# Approximate values from a learned model for possibly hypothetical materials (not simulated directly)

| formula | space group | system | method | remark | result |
|---|---|---|---|---|---|
| Al2Ca3As4 | C2/c | 300 K | ML-r2SCAN meta-GGA | - | phonon thermal conductivity of the isotopically pure crystal 2.0 W/m·K |
| potassium lutetium sulfide (0001) on a SrMg2N2(10-11) substrate | - | - | ML-r2SCAN+rVV10 with HSE06 band edges | - | valence band offset ΔE_v (positive if lower in the substrate) -0.6 eV |
| CuY4Te4 | Pnma | - | ML-r2SCAN meta-GGA | - | bulk modulus K 57 GPa |
| CdZn2O3 | Cc | - | ML-HSE06 hybrid DFT | - | ion-clamped dielectric constant 4.3 |
| Si13As9 | P2/m | - | ML-r2SCAN meta-GGA | - | formation enthalpy -0.1 eV atom⁻¹ |
| Au4Co5W | P4/mmm | - | ML-r2SCAN meta-GGA | - | estimated bandgap 0.0 eV |
| Ga2AsSb–a-P0.8Si0.2O2.4 interface | - | - | ML-r2SCAN with hybrid band edges | a learned potential made the glass; this method failed a lab check | electron barrier height 4.2 eV |
| AlMgLaSe4 | Imma | La_Mg defect | ML-DD-RSH-CAM | further charges may be stable | (0/+) defect level above the top of the valence band 1.6 eV |
| amorphous Si0.7Ge0.3O2 on GaAs | - | - | ML-r2SCAN with hybrid band edges | a learned potential made the glass; this method failed a lab check | electron barrier height 2.7 eV |
| V3NbO8 | Amm2 | - | ML-r2SCAN+U | - | hole mass 4 m_e |
| C8Ag7NO3S | P21/m | - | ML-r2SCAN+rVV10 | - | bulk modulus K 55 GPa |
| MoPd2 | Immm | (001) surface | ML-RPBE | - | S adsorption energy (RPBE) -1.9 eV |
| ZnMg3Y | P21/m | (0 1 2) face | ML-r2SCAN meta-GGA | - | work function Φ 3.6 eV |
| CuTc2P4O14 | P-1 | - | ML-PBEsol+U | without LO-TO splitting | highest optical phonon frequency at Γ 1230 cm^-1 |
| NaTiVO4 | Pnma | - | ML-r2SCAN meta-GGA | - | bulk modulus K 161 GPa |
| V5B6Br4F40 | C2/c | - | ML-r2SCAN+U+rVV10 and HSE06 | - | ion-clamped dielectric constant 2.8 |
| niobium(110) coating on rock salt-type vanadium carbide (001) | - | - | ML-r2SCAN+rVV10 | this method failed a lab check | interfacial work of separation 4.0 J/m² |
| a-SiO2/a-HfO2 interface with Ga–Ba oxide interlayer (cation ratio 75:25) | - | - | ML-r2SCAN meta-GGA | a learned potential made the glass; this method failed a lab check; the HfO2 is largely crystalline | V_th shift -0.41 V |
| Li2GdMn2NiO8 | P2/m | - | ML-HSE06 hybrid DFT | - | estimated bandgap 0.9 eV |
| Y3CaO2N2 | R-3m | - | ML-r2SCAN meta-GGA | - | bulk modulus K 151 GPa |
| amorphous Si43Ti38Na19 oxide | - | - | ML-r2SCAN meta-GGA | a learned potential made the glass | static relative permittivity ε_r 10 |
| 1L-MoTe2–a-B0.9Al0.1O1.5 interface | - | - | ML-r2SCAN with hybrid band edges | a learned potential made the glass; this method failed a lab check | electron barrier height 2.9 eV |
| SnHf2Nd4O12 | P4/mcc | (0 0 1) face | ML-r2SCAN meta-GGA | 4f levels left out | ionization energy 5.4 eV |
| LaHCl homobilayer | - | - | ML-r2SCAN+rVV10 | this method failed a lab check | work of adhesion 0.25 J/m² |